Surrogate-model predictions

formula, case, method, remark, result
A-La2O3, Zn-on-La substitution and Hf occupying one La site side by side, ML-HSE06, shallow levels aren't counted, transition level above valence band (-2/-3) 5.09 eV
α-Al2O3, Mg_Al substitution paired with interstitial Li, estimated HSE06, -, stabilization energy of the pair in Mg_Al(+1) + Li_i(+1) → Mg_Al–Li_i(+2) 0.02 eV